Compound; Space group; Theory; Re(ε) at 633 nm
CuPd3V2; P4mm; ML-r²SCAN; 1.0
Ba2PCuN; P4/mmm; ML-r²SCAN; 5.7
Cr2Fe25La2W4; P-31m; ML-r²SCAN; -0.6
Al3Ni5Si2; Cmcm; ML-r²SCAN; -0.9
Co2CuNiZr4; P21/m; ML-r²SCAN; -0.7
IrRu2Y3; P-3m1; ML-r²SCAN; -3.4
PRh4S3Y8; R-3m; ML-r²SCAN; 5.2
Ru2RhFe; Pmma; ML-r²SCAN; -19.5